Machine-learning estimates, not calculations

{"formula": "P42/mnm Ti2N(110) on I41md TaP(001)", "xc": "ML-r2SCAN+rVV10", "ideal work of separation (W_sep) [J m⁻²]": 4.34}